Estimates for ideal, clean interfaces

Task: estimate the ML-r2SCAN+rVV10 result for Li(100) [Im-3m]/FeNi3(100) [Pm-3m].
Answer: work of separation 2.68 J/m²

Task: estimate the ML-r2SCAN+rVV10 result for ThO2(110) [Fm-3m]/GaAs(100) [F-43m].
Answer: work of separation 1.2 J/m²

Task: estimate the ML-r2SCAN+rVV10 result for Mo2N(001) [I4_1/amd]/K2PdCl4(001) [P4/mmm] (remark: this method failed a lab check: work of separation).
Answer: work of separation 1.3 J/m²

Task: estimate the ML-r2SCAN+rVV10 result for Ga(001) [Cmce]/La2Zr2O7(110) [Fd-3m] (remark: this method failed a lab check: work of separation).
Answer: work of separation 0.67 J/m²

Task: estimate the ML-r2SCAN+rVV10 result for P-3m1 TiTe2(0001) on Pm-3m HoRh(111).
Answer: work of separation 1.6 J/m²

Task: estimate the ML-r2SCAN+rVV10 result for BaSb2O6(10-12) [P-31m]/RbI(110) [Fm-3m].
Answer: work of separation 0.51 J/m²

Task: estimate the ML-r2SCAN+rVV10 result for LaRu2(111) [Fd-3m]/LaCd(111) [Pm-3m].
Answer: work of separation 2.96 J/m²

Q: What does ML-r2SCAN+rVV10 give for Ca3SiO(001) [Pnma]/ScPtSb(100) [F-43m]?
A: The work of separation is 1.27 J/m².

Task: estimate the ML-r2SCAN+rVV10 result for Cu3Au(111) [Pm-3m]/BeO(0001)A [P6_3mc] (remark: this method failed a lab check: work of separation).
Answer: work of separation 1.86 J/m²

Task: estimate the ML-r2SCAN+rVV10 result for RuB2(100) [Pmmn]/Mo5Si3(101) [I4/mcm].
Answer: work of separation 4.34 J/m²

Q: What does ML-r2SCAN+rVV10 give for Pt(110) [Fm-3m]/RuB2(100) [Pmmn]?
A: The work of separation is 4.64 J/m².

Q: What does ML-r2SCAN+rVV10 give for Ti3AlN(100) [Pm-3m]/CaTe(100) [Fm-3m] (remark: this method failed a lab check: work of separation)?
A: The work of separation is 0.8 J/m².

Q: What does ML-r2SCAN+rVV10 give for Ca3WO6(010) [P2_1/c]/BaSiN2(010) [Cmce]?
A: The work of separation is 0.71 J/m².

Q: What does ML-r2SCAN+rVV10 give for Pm-3m HoMg(100) on P63/m Nb3Te4(10-10)?
A: The work of separation is 2.21 J/m².

Task: estimate the ML-r2SCAN+rVV10 result for PbSe(110) [Fm-3m]/BN(0001) [P6_3/mmc].
Answer: work of separation 0.33 J/m²

Task: estimate the ML-r2SCAN+rVV10 result for Pbcn Mo2C(010) on Fd-3m YIr2(110).
Answer: work of separation 4.22 J/m²

Q: What does ML-r2SCAN+rVV10 give for a film of Pt(001) on HfSi2(101) (remark: this method has passed no lab check, and failed one on pairs that react)?
A: The work of separation is 4.87 J/m².

Q: What does ML-r2SCAN+rVV10 give for Ti5Al2C3(0001) [R-3m]/Co2Al9(101) [P2_1/c]?
A: The work of separation is 3.99 J/m².

Task: estimate the ML-r2SCAN+rVV10 result for PrN(100) [Fm-3m]/Si(100) [Fd-3m].
Answer: work of separation 2.67 J/m²

Task: estimate the ML-r2SCAN+rVV10 result for a film of CoAl(110) on VC(110) (remark: this method has passed no lab check, and failed one on pairs that react).
Answer: work of separation 4.29 J/m²

Task: estimate the ML-r2SCAN+rVV10 result for Pn-3m SiC2N4(111) on Pnnm InS(010).
Answer: work of separation 0.92 J/m²

Task: estimate the ML-r2SCAN+rVV10 result for VH2(111) [Fm-3m]/Rh(111) [Fm-3m].
Answer: work of separation 3.92 J/m²

Q: What does ML-r2SCAN+rVV10 give for CoSi2(110) [Fm-3m]/Y2O3(110) [Ia-3] (remark: this method failed a lab check: work of separation)?
A: The work of separation is 1.58 J/m².

Task: estimate the ML-r2SCAN+rVV10 result for NbB2(10-11) [P6/mmm]/Ti2O(0001) [P-3m1].
Answer: work of separation 4.66 J/m²